# Learned estimates of DFT results for known or invented materials (not simulated directly)

- SbS3 (C2/m): ML-r2SCAN+D4 bulk modulus K 17 GPa
- lithium samarium tungstate (I-4, No. 82): ML-HSE06 total (electronic + ionic) dielectric constant 12
- NaCa3RuO6 (R-3c, No. 167): ML-r²SCAN effective mass (holes) 6 m0
- BaI2(001) (Pnma)/Si2N2O(110) (Cmc21) heterojunction: ML-r2SCAN+rVV10 with HSE06 band edges barrier height for holes going from BaI2 to Si2N2O 0.6 eV
- Rb4As2S5 (Cc, No. 9): ML-r²SCAN bulk modulus K 14 GPa
- two-layer Nb2GaTe2 slab: ML-r2SCAN+rVV10 (remark: this method failed a lab check) work of separation 0.37 J m-2
- Ti4Ni2O (R3m), neutral O vacancy, O-rich: ML-r²SCAN formation energy E_f 6.0 eV
- LaRh2 on BeTe(110): ML-r²SCAN specific interfacial energy -0.3 J m-2
- amorphous S4Sn35Te61: ML-r2SCAN+rVV10 (remark: a learned potential made the glass) Young's modulus E 24 GPa
- GaN covered by a-Ta0.7La0.3O1.34N0.57: ML-r2SCAN with hybrid band edges (remark: a learned potential made the glass; this method failed a lab check) electron injection barrier 0.9 eV
- amorphous Sn0.41Al0.28Zn0.21Ga0.1O1.6: ML-r2SCAN+rVV10 (remark: a learned potential made the glass) Young's modulus E 130 GPa
- CuFe2ZrSi2O4F12 (C2/c, No. 15): ML-HSE06 predicted VBM–CBM gap 4.2 eV
- amorphous B0.53Si0.44Al0.03O1.72: ML-r2SCAN+rVV10 (remark: a learned potential made the glass) energy of formation from the elements -2.8 eV atom⁻¹
- Ca2In (P63/mmc, No. 194), neutral In vacancy defect (VIn), In-rich: ML-PBEsol formation energy E_f 1.5 eV
- amorphous Se78Si22: an ML model of a learned potential density ρ 3.4 g/cm^3
- Y3Si5/AlSb(001) stack: ML-r²SCAN specific interfacial energy 0.3 J m-2
- TaNi2Ga on Ge(110): ML-r2SCAN with HSE06 band edges (remark: this method failed a lab check) φ_Bn 0.5 eV
- SmYSc2Ti3O12 (P-1): ML-HSE06 high-frequency relative permittivity 4.7
- amorphous Hf49Si35Al16 oxynitride with 18% N: ML-r²SCAN (remark: a learned potential made the glass) static dielectric constant 12
- Si10H14VO4 (P1): ML-r2SCAN+rVV10 effective mass (holes) 14 m0
- RaBaSrPbTe4 (Pmma), (210) surface, from the bulk band edges: ML-HSE06 ionization potential (IP) 4.8 eV
- RhCuMn4 (P4/mmm), (101) surface: an ML model of the study of adsorption in HSE06 (starting from r2SCAN's structures) E_ads of CO (HSE06) -1.7 eV
- amorphous Ge36In14Se50: ML-r2SCAN+rVV10 (remark: a learned potential made the glass) Young's modulus E 33 GPa
- C4H8N3O3P (P21, No. 4): ML-r2SCAN+rVV10 bulk modulus K 18 GPa
- CsBr (F-43m), (110) surface: ML-r2SCAN+rVV10 surface energy γ 0.2 J m-2
- InBi(001) (P4/nmm)/HfO2(100) (Pca21) Schottky contact, lattice match 2: ML-r2SCAN+rVV10 with HSE06 band edges (remark: this method failed a lab check) φ_Bn 2.1 eV
- Cu3Au(111) on LaInO3(010) (orthorhombic perovskite structure): ML-r2SCAN+rVV10 with HSE06 band edges φ_Bn 2.2 eV
- terbium niobate (010) surface (P2/c, No. 13): ML-r2SCAN+rVV10 surface energy γ 1.0 J m-2
- Cu3Au(111) on Y2Si2O7(110) (thortveitite structure): ML-r2SCAN+rVV10 (remark: this method failed a lab check) work of separation 0.8 J m-2
- HfN/Ge(100) stack: ML-r2SCAN with HSE06 band edges (remark: this method failed a lab check) φ_Bn 0.6 eV
- TiH2/GaN(10-10) stack: ML-r2SCAN with HSE06 band edges (remark: this method failed a lab check) φ_Bn 0.6 eV
- BaZn2(PO4)2 (P21/c, No. 14), substitutional N on the O site (NO): ML-HSE06 (remark: further charges may be stable) (1-/0) defect level above the top of the valence band 2.9 eV